Output of a DFT surrogate for real and hypothetical materials

C14H12Br2N2 (P21/c); ML-r²SCAN+rVV10 shifted to the HSE06 gap; onset of direct absorption at 10 per μm: 4.39 eV
KRbSrAs5 (P-1); ML-r²SCAN+rVV10 shifted to the HSE06 gap; onset of direct absorption at 10 per μm: 1.67 eV
Rb4NaAgF16 (C2/m); ML-r²SCAN shifted to the HSE06 gap; onset of direct absorption at 10 per μm: 3.12 eV
K2MgWO2(PO4)2 (P41212); ML-r²SCAN shifted to the HSE06 gap; onset of direct absorption at 10 per μm: 5.35 eV